Learned estimates of DFT results for known or invented materials

compound	space group	system	theory	remark	result
Sb<sub>36</sub>Te<sub>49</sub>S<sub>15</sub> glass	-	-	ML-DFT (r2SCAN)	a learned potential made the glass	static relative permittivity 40.1
KLiSeO<sub>4</sub>	P31c, trigonal	-	ML-hybrid DFT (HSE06)	-	electronic dielectric constant 2.28
NiRh<sub>4</sub>SiGa<sub>2</sub>	P4/mmm, tetragonal	-	ML-DFT (r2SCAN)	-	shear modulus μ 90 GPa
CoSiSe	P2<sub>1</sub>/c, monoclinic	-	ML-r2SCAN and r2SCAN+rVV10	-	electronic dielectric constant 22.0
GaAs<sub>0.4375</sub>P<sub>0.5625</sub>–In<sub>0.5625</sub>Ga<sub>0.4375</sub>As heterointerface, coherently strained to (110)-oriented GaAs	-	-	ML-HSE06+SOC	this method failed a lab check	conduction-band edge of In<sub>0.5625</sub>Ga<sub>0.4375</sub>As above that of GaAs<sub>0.4375</sub>P<sub>0.5625</sub> -0.52 eV
RbSbF4	Ama2	(110) surface, from the bulk band edges	ML-hybrid DFT (HSE06)	-	ionisation energy 7.28 eV
85.1SiO<sub>2</sub>·10.3Y<sub>2</sub>O<sub>3</sub>·4.6Al<sub>2</sub>O<sub>3</sub> glass	-	-	an ML model of a learned potential	-	ρ 2.73 g/cm3
La<sub>18</sub>Co<sub>3</sub>Pd<sub>4</sub>Pt<sub>2</sub> (0001)	P-62m, hexagonal	-	ML-DFT (r2SCAN)	-	vacuum work function 2.66 eV
Zr<sub>4</sub>Co<sub>3</sub>Ag	P4/mmm, tetragonal	-	ML-DFT (r2SCAN)	-	estimated energy gap 0.00 eV
Ta<sub>5</sub>Ca<sub>2</sub>As (310)	I4/mcm, tetragonal	-	ML-DFT (r2SCAN)	-	E<sub>surf</sub> 1.26 J m-2
amorphous Si67La17Ta12Ca4 oxide	-	-	ML-r2SCAN+rVV10	a learned potential made the glass	ρ 3.78 g/cm3
a-Si<sub>0.8</sub>Ti<sub>0.2</sub>O<sub>2</sub> on InAlAs<sub>2</sub>	-	-	ML-r2SCAN with hybrid band edges	a learned potential made the glass; this method failed a lab check	conduction-band edge of Si<sub>0.8</sub>Ti<sub>0.2</sub>O<sub>2</sub> above that of InAlAs<sub>2</sub> 1.95 eV
amorphous Al59Si31Ti10 oxide	-	-	ML-r2SCAN+rVV10	a learned potential made the glass	Young modulus 113 GPa
B<sub>12</sub>H<sub>10</sub>N<sub>2</sub>O<sub>4</sub>Cr	P-1, triclinic	-	ML-r2SCAN+rVV10	-	estimated energy gap 1.84 eV
amorphous Ta46Te26Ti19Nb9 oxide	-	-	ML-DFT (r2SCAN)	a learned potential made the glass	static relative permittivity 21.6
Si<sub>0.52</sub>Ta<sub>0.48</sub>O<sub>1.389</sub>N<sub>0.567</sub> glass	-	-	ML-DFT (r2SCAN)	a learned potential made the glass	estimated gap with tail states 2.50 eV
disilicon dinitride oxide (110) [Cmc2<sub>1</sub>]/lanthanum aluminate (110) [Pm-3m] heterojunction	-	-	ML-r2SCAN+rVV10 with HSE06 band edges	-	valence-band edge of Si<sub>2</sub>N<sub>2</sub>O above that of LaAlO<sub>3</sub> 1.00 eV
Sr8Al3Bi9P4O20	P-1	(001) surface, from the bulk band edges	ML-hybrid DFT (HSE06)	-	ionisation energy 4.27 eV
aluminum antimonide (110) [F-43m]/MgRh<sub>2</sub>O<sub>4</sub>(110) [Fd-3m] heterojunction	-	-	ML-r2SCAN+rVV10 with HSE06 band edges	-	valence-band edge of AlSb above that of MgRh<sub>2</sub>O<sub>4</sub> 1.45 eV
P21/m TaSe3(001) on F-43m InAs(110)	-	-	ML-r2SCAN+rVV10 with HSE06 band edges	this method failed a lab check	n-SBH -0.14 eV
amorphous Si50La37Sr13 oxide	-	-	ML-hybrid DFT (HSE06)	a learned potential made the glass	estimated gap with tail states 5.65 eV
KLuMg<sub>6</sub>S<sub>8</sub>	Fm-3m, cubic	vacant potassium site	ML-r2SCAN+rVV10 with HSE06 band edges	further charges may be stable	(−/0) level relative to the valence band maximum 0.61 eV
NaZrSiTaC2S2	R3m	-	ML-DFT-PBEsol	-	E<sub>form</sub> -0.89 eV atom⁻¹
Ba<sub>2</sub>CaBi<sub>2</sub> (110)	Cmc2<sub>1</sub>, orthorhombic	-	ML-r2SCAN+rVV10	-	E<sub>surf</sub> 0.60 J m-2
DyCr<sub>2</sub>Si<sub>2</sub>C (312)	P4/mmm, tetragonal	-	ML-DFT (r2SCAN)	-	E<sub>surf</sub> 1.80 J m-2
Na<sub>2</sub>O<sub>2</sub>	P6<sub>3</sub>/mmc, hexagonal	-	ML-DFT (r2SCAN)	without LO-TO splitting	highest-frequency Γ mode without LO–TO splitting 809 cm-1
As2O5	I41/amd	-	ML-hybrid DFT (HSE06)	-	estimated energy gap 3.16 eV
NaHf<sub>5</sub>C<sub>6</sub> (010)	C2/m, monoclinic	-	ML-DFT (r2SCAN)	-	adsorption energy E<sub>ads</sub> of H at the r2SCAN level -1.52 eV
Ba<sub>4</sub>SrCaP<sub>4</sub>	Pbcm, orthorhombic	calcium self-interstitial	ML-r2SCAN+rVV10 with HSE06 band edges	further charges may be stable	(0/+) level relative to the valence band maximum 1.49 eV
bcc Sb	-	Zr at infinite dilution	ML-DFT (r2SCAN)	-	heat of solution ΔH<sub>sol</sub> from the pure element -0.71 eV
Zr<sub>0.88</sub>Si<sub>0.07</sub>Sc<sub>0.05</sub>O<sub>1.436</sub>N<sub>0.359</sub> glass	-	-	ML-r2SCAN+rVV10	a learned potential made the glass	ρ 5.30 g/cm3
Ba<sub>2</sub>Pb<sub>2</sub>ZrO<sub>6</sub> (11-20)	R-3, rhombohedral	from the bulk band edges	ML-hybrid DFT (HSE06)	-	ionisation energy 4.86 eV